# Approximate values from a learned model for known or invented materials (not simulated directly)

When the (100) surface of Mg3ScC in Pm-3m is calculated with ML-r2SCAN meta-GGA, the surface energy is 0.9 J/m2.

When Mg5Sn3Si2P10 (101) in I-4, #82 is calculated with ML-r²SCAN+rVV10, the ionization energy is 5.3 eV.

When MnTiO4 in Cmmm, #65 is calculated with ML-HSE06, on the structure from r²SCAN, the electronic permittivity is 7.1.

We ran ML-r2SCAN meta-GGA on Sr2AlGeN in P2_1/m, #11 and found that its static permittivity is 21.

When Sc2ZrO5 in Cmcm is calculated with ML-r2SCAN meta-GGA, the static permittivity is 14.

We ran ML-vdW-DF3-opt2 on HfCr2O8 in C2/m and found that its estimated band gap is 1.9 eV.

When a dilute Si solute in Al in Fm-3m is calculated with ML-r2SCAN meta-GGA, the heat of solution from its element is 0.7 eV.

We ran ML-r²SCAN with HSE06 band edges on C_i in CO in F-43m, #216 (remark: further charges may be stable) and found that its transition level above valence band (+1/0) is 3.0 eV.

When HfC8O4F4·4H2O in P21/m is calculated with ML-r²SCAN+rVV10, the mean electron mass is 5 m_e.

When La4In3 (2-1-16) in R-3, #148 is calculated with an ML model of the study of adsorption in HSE06+D4 (starting from r²SCAN's structures), the adsorption energy of Cl by HSE06+D4 is -3.1 eV.

We ran ML-r²SCAN+rVV10 on Fm-3m SnTe(100) on F-43m CuCl(110) (remark: this method failed a lab check) and found that its work of separation is 0.4 J/m².

When amorphous N47Si27B15H11 (ρ = 1.643 g/cm³) is calculated with ML-r²SCAN+rVV10 (remark: a learned potential made the glass), the formation energy is -0.8 eV/atom.

When Ca3YAl8Ga4Pt2 in C2/m, #12 is calculated with ML-r2SCAN meta-GGA, the energy of formation is -0.7 eV/atom.

We ran ML-r²SCAN+rVV10 on amorphous 72BaO–13Al2O3–11.2La2O3–3.7SiO2 (mol%) (remark: a learned potential made the glass) and found that its formation energy is -3.2 eV/atom.

We ran ML-DFT (PBEsol) on Sc2Ir3Si in P6_3/mmc, #194 and found that its phonon-limited resistivity at 300 K is 55 μΩ cm.

We ran ML-r²SCAN+rVV10 on ZnGa2SnAs4 in I-42m (temperature: 300) and found that its mean lattice thermal conductivity with one isotope of each element at 300 K by the Boltzmann equation in r2SCAN is 24 W/(m K).

We ran ML-HSE06 + SOC on the In0.0625Al0.875Ga0.0625N/InxAl1−xN (x = 0.25) heterojunction grown on GaN(10−10) (remark: this method failed a lab check) and found that its hole barrier from the first layer into the second is -0.3 eV.

When the Pnma SrSnO3(010)/I4/mcm SrS2(001) interface is calculated with ML-r²SCAN+rVV10 with HSE06 band edges, the valence offset (film less substrate) is -2.4 eV.

We ran ML-r2SCAN meta-GGA on MgPO3·3H2O in P2_13, #198 and found that its estimated band gap is 5.8 eV.

We ran ML-r2SCAN meta-GGA on LaFeZn11 in C2/m, #12 and found that its plasma frequency is 2.9 eV.

When amorphous Ge16Si11Ga8S59Te6 is calculated with an ML model of a learned potential, the density is 2.7 g/cm³.

We ran ML-r2SCAN meta-GGA on Na8CuIr7O28 in I4_1md, #109 and found that its estimated band gap is 0.0 eV.

When Y2AsN in Pnma, #62 (300 K) is calculated with ML-r2SCAN meta-GGA, the isotopically pure lattice thermal conductivity is 6 W/(m K).

We ran ML-r2SCAN meta-GGA on MgErAgSe3 in P31m, #157 and found that its electronic permittivity by r2SCAN is 6.2.